# Output of a DFT surrogate (not first-principles results)

ML-r2SCAN predicts that a (100) slab of RbTl<sub>4</sub>Br<sub>2</sub>Cl<sub>3</sub> (Immm, orthorhombic) has a VBM depth below vacuum of 5.7 eV. ML-r2SCAN gives a (0001) slab of W<sub>6</sub>B<sub>2</sub>Se<sub>6</sub>S<sub>9</sub> (P31m, trigonal) a VBM depth below vacuum of 5.5 eV.